Properties predicted by machine learning for materials that may not exist (not first-principles results)

Within ML-r2SCAN+rVV10, SrCa8As6 [R-3] is found to have a predicted gap slope with log volume of 3.25 eV.
Bi2 Cs1 Ge2 P1 Sn1 [I$\bar{4}$2d] was studied in ML-HSE06+D3, where its predicted band gap with spin-orbit coupling equals 0.44 eV.